1. rhombohedral La₂AsSe (No. 166): ML-r²SCAN+rVV10 shear modulus of elasticity 41.8 GPa